Estimates for ideal, clean interfaces

ML-estimated r2SCAN+rVV10 gives cubic YSb(100) grown on cubic NdSe(100) a work of separation of 1.27 J/m².
ML-estimated r2SCAN+rVV10 gives hexagonal Hf(10-10) grown on tetragonal CoPt(001) a work of separation of 5.3 J/m².
ML-estimated r2SCAN+rVV10 predicts that Cmcm BaPdS2(010) on P212121 KAs(010) has a work of separation of 0.42 J/m².
ML-estimated r2SCAN+rVV10 predicts that Sn-terminated SrSnO3(010) with an Os(0001) overlayer (remark: this method failed a lab check: a work of adhesion's change between two substrates) has a work of separation of 2.35 J/m².
ML-estimated r2SCAN+rVV10 predicts that ZrO2-terminated BaZrO3(001) with a Na(110) overlayer (remark: this method failed a lab check: a work of adhesion's change between two substrates) has a work of separation of 0.69 J/m².
ML-estimated r2SCAN+rVV10 predicts that Pnma IrGe(011) on I4/mcm BaTe2(101) (remark: this method failed a lab check: work of separation) has a work of separation of 1.42 J/m².
ML-estimated r2SCAN+rVV10 predicts that tetragonal Sn(110) grown on rock-salt ThGe(100) has a work of separation of 1.52 J/m².
ML-estimated r2SCAN+rVV10 gives pyrite-type PdSb2(111) grown on β-BeO2H2(101) (remark: this method failed a lab check: work of separation) a work of separation of 0.55 J/m².
ML-estimated r2SCAN+rVV10 gives hexagonal La(0001) grown on cubic LaSb(100) a work of separation of 1.47 J/m².
ML-estimated r2SCAN+rVV10 gives monoclinic Pt3Si(110) grown on orthorhombic MgTi2O5(110) (remark: this method failed a lab check: work of separation) a work of separation of 1.18 J/m².
ML-estimated r2SCAN+rVV10 gives hexagonal SrPd5(10-10) grown on cubic TiRu(111) a work of separation of 4.52 J/m².
ML-estimated r2SCAN+rVV10 predicts that tetragonal MoSi2(110) grown on hexagonal Zn(10-10) has a work of separation of 2.5 J/m².